Estimates, from a fitted model

# ML-estimated tensile modulus [GPa]; ML-estimated Debye temperature [K]; ML-estimated polycrystalline bulk modulus [GPa]; ML-estimated formation enthalpy [eV/atom]
FeBiSeO 74, 200, 67, -0.79
Er$_{0.6003}$Bi$_{0.0667}$Yb$_{0.667}$Lu$_{0.667}$Si$_{2}$O$_{7}$ 189, 470, 152, -3.5
Ti$_{0.58}$Zr$_{0.42}$N 421, 710, 263, -1.8
Tm2.58Ca2.42Sn4 79, 240, 56, -0.76
Nb$_{2}$TlC 212, 340, 169, -0.37
NbTi$_{4}$Si$_{4}$N 315, 630, 179, -1.0
CaTiNi$_{2}$Sb$_{2}$ 123, 330, 90, -0.76
Au$_{5}$Ge$_{3}$ 65, 170, 113, 0.01
CsPrBaSe3 (Cmcm) 41.5, 170, 28.9, -2.1
Ti0.96Ta0.04C 463, 890, 246, -1.0
CaB$_{2}$ 210, 800, 120, -0.39
TmAs0.4P0.6O4 172, 480, 155, -3.1
SiPt3 183, 250, 242, -0.59
Nd$_{1.23}$Yb$_{1.77}$NbO$_{7}$ (#20) 187, 410, 141, -3.6
CdNi$_{3}$Ti$_{4}$O$_{12}$ 220, 560, 193, -2.5
Nb1.94Co1.06 194, 350, 205, -0.12
HfPtN 251, 320, 249, -1.3
Ca2LaTaO6 176, 440, 136, -3.5
Hf0.2V0.8C 443, 770, 266, -0.62
Ti3MnC2 (titanium manganese carbide) (P6_3/mmc) 265, 600, 178, -0.73
LaGd$_{2}$NbO$_{7}$ 176, 410, 128, -3.6
MnCu 128, 360, 99, -0.02
La0.01Mg2.99Sn1.45P0.55 66, 300, 46.1, -0.36
Dy$_{3}$Nb$_{0.9}$Ta$_{0.1}$O$_{7}$ 199, 430, 141, -3.6